{"formula": "Ac3GeSe2", "sg": "#71", "xc": "ML-r2SCAN meta-GGA", "bulk resistivity at room temperature [μΩ·cm]": 26.1}